compound & space group & theory & modulus of rigidity [GPa] \\
\hline
rhombohedral IrPtSi2 & R3m & ML-r2SCAN & 81 \\
Hf6Ta12ZnAg2Mo3 & Pmmn & ML-r2SCAN & 58 \\